compound	space group	case	functional	E_vac − E_F [eV]
Ti2C(010) surface	Cmcm, #63	-	ML-r²SCAN+rVV10	3.8
Ti6MnSb2(21-31) surface	P-62m, #189	-	ML-r²SCAN	3.8
YCoCu(001) surface	Imma, #74	-	ML-r²SCAN	3.2
YSc6S8	R-3	(01-12) surface	ML-r²SCAN	3.1
BiTe2S6	C2/m	(20-1) surface	ML-r²SCAN+D4	5.5
Au5Mn3(10-12) surface	P6_3/mcm, #193	-	ML-r²SCAN	4.5
Tb2Pd5Ge2(001) surface	P4/mmm, #123	-	ML-r²SCAN	3.0
ScCoNiGa(110) surface	F-43m, #216	-	ML-r²SCAN	4.0
Ca3PdSi3(312) surface	Cmcm, #63	-	ML-r²SCAN	3.1
PaHfTc2	Fm-3m	(110) surface	ML-r²SCAN+rVV10	4.0
AgAu2Fe6(01-11) surface	P-3m1, #164	-	ML-r²SCAN	4.3
LaPt5(11-22) surface	P6/mmm, #191	-	ML-r²SCAN	4.5